| crystal | symmetry | case | functional | result |
|---|---|---|---|---|
| Tl2UO6 | P321 | at 300 K | ML-r2SCAN | thermal-conductivity-weighted median phonon lifetime 10.5 ps |
| P63/mcm Y5Ge3(0001) on I-42d CuInSe2(110) | - | - | ML-r²SCAN+rVV10 | interfacial dipole energy -2.45 eV |
| Pt2Pd4SnZnSr2 | P-42m | - | ML-r2SCAN | root mean square (RMS) electron velocity on the Fermi surface 5.14 ×10⁵ m/s |
| Ir2Se3 | R-3m | - | ML-r²SCAN+rVV10 | elastic modulus (E) 95 GPa |
| Ti-Ta-Pd compound Ti3Ta2Pd | P-3m1 | - | ML-r2SCAN | net magnetization 0.001 Bohr magnetons per atom |
| Fm-3m TiC(100) on Pnma YF3(010) | - | - | ML-r²SCAN+rVV10 | shortest film–substrate distance 2.32 Å |
| Te3Al4B6 | P-3m1 | - | ML-r2SCAN | optical dielectric constant (imaginary part, 633 nm) 6.3 |
| SeSnI5P | P-1 | - | ML-r²SCAN+U | predicted minimum direct energy gap 1.60 eV |